Within ML-r2SCAN, CaY2Sb (P63/mmc, no. 194) is found to have an estimated bandgap energy of 0.00 eV.
PdSb on top of GaSb (110) was studied in ML-r2SCAN, where its interfacial energy γ equals 0.53 J/m².